These calculated values have been blurred a little, so none is exact.

Entry for V(O)–Al(Ga) in β-Ga₂O₃ (#12): approximate HSE06 Eb (neutral pair from neutral constituents, > 0 is attractive) = -0.17 eV.
According to approximate r²SCAN, the vacancy formation energy E_f for diffusion of platinum-site zinc via platinum vacancies in fcc Pt equals about 0.7 eV.
Property: Eb (neutral pair from neutral constituents, > 0 is attractive); system: V(Sn)–V(O) in α-SnO (#129); approximate HSE06 value: 2.09 eV.
Modelling TaAs₂(20-1) on Li₂S(111) (remark: this method failed a lab check: a barrier's change between two metals on one substrate) with approximate r²SCAN+rVV10 with HSE06 band edges, one finds that the Schottky barrier height for electrons is 3.12 eV.
In this work, the trap depth Ec − Et (0/1+) for O on C's site next to Sc on Si's site in 4H-SiC (P63mc) at the approximate HSE06 level is 0.3 eV.
This section concerns Si-site In at the junction of amorphous Ti₀.₃₃(Si,Ge)0.67 with Si₀.₅Ge₀.₅ (sample no. 4, layer 3, site no. 2, local environment: 1 Ge, 3 Si), whose segregation energy relative to the bulk in approximate r²SCAN (VASP, relaxed) is -0.78 eV.
The entry for Y(Al)–N(O) in α-Al₂O₃ (remark: the host may rearrange around N_O–Y_Al(+3)) records the approximate HSE06 trap depth Ec − Et (1+/3+) as 7.52 eV.
In the case of Si₀.₅Ge₀.₅ on (001) Si with Sn substitution for either Ge or Si at the interface (1.69×10¹⁴/cm²) (remark: the alloy is an ordered stand-in), the impurity segregation energy (interface minus bulk Si₀.₅Ge₀.₅) from approximate r²SCAN is about -0.03 eV.
Approximate HSE06 | V(B)–N(B) in hexagonal BN (remark: v_B can rearrange into a lower defect) | Eb (neutral pair from neutral constituents, > 0 is attractive) | 2.6 eV
The approximate HSE06 value of the energy barrier for three-dimensional migration for migration of the helium interstitial in fluorite-type CaF₂ (q=0) is about 1.2 eV.
Our approximate r²SCAN (Ansatz, unrelaxed, spin orbit: False) estimate of the electron Schottky barrier shift ΔφBn for the indium impurity occupying germanium site 3 in plane 2, surrounded by 2 Ge and 2 Si, at an amorphous Ti₀.₅₀(Si,Ge)0.50 contact on Si₀.₅Ge₀.₅ (sample 5) is about 0.4 eV.
For reference, the approximate r²SCAN unrelaxed work of adhesion for a-HfSiO₄ with a Ca₃Zn metal gate (remark: a learned potential made the glass) is about 2.69 J/m^2.
The entry for As for Si in the film (site 3, with 3 Y and 3 Si as neighbours) at a contact of amorphous Y0.33Si0.67 on Si, sample 4 records the approximate HSE06 with spin–orbit coupling electron Schottky barrier shift ΔφBn as about 0.1 eV.
Entry for the Zn₀.₁₈₇₅Cd₀.₅₆₂₅Mg₀.₂₅S₀.₉₃₇₅Te₀.₀₆₂₅/CdS heterojunction grown on MgS₀.₈₁₂₅Te₀.₁₈₇₅(001): approximate HSE06 with spin–orbit coupling conduction band step from the first layer to the second layer = about -0.49 eV.
The approximate HSE06 number for the Eb (n-type limit, EF = Ec, > 0 is attractive) of V(O)–La(Zr) in monoclinic ZrO₂ (#14) is about 0.09 eV.
Turning to Ti(Al)–F(O) in α-Al₂O₃ (#167), the approximate r²SCAN E(d = 3.56 Å) − E(nearest pair) for q = +2 (lowest found) amounts to about -0.31 eV.
The approximate r²SCAN (VASP, relaxed, k points: 4, spin orbit: False) prediction for the electron Schottky barrier shift ΔφBn of sample 4 of the contact of amorphous Ni₀.₅₀Si₀.₅₀ on silicon with Si replaced by In at plane 5, site 1 (4 Si neighbours) is about -0.2 eV.
In the approximate HSE06 description of Ba on Hf's site next to Ti on Hf's site in monoclinic HfO2 (P21/c) (remark: the host may rearrange around Ba_Hf–Ti_Hf(0)), the metastable trap depth Ec − Et (1-/0) is about 3.98 eV.
